Predictions of a model fitted to DFT for real and hypothetical materials:

* Hf3TiAg24W4Se32 (Cc): ML-r2SCAN α_e 0.73
* RbMgGeAuO5 (P212121): ML-r2SCAN α_e 5.8
* CdSO4 (P3): ML-r2SCAN α_e 3.29
* CsBe2(YO3)F2 (P-1): ML-r2SCAN α_e 3.41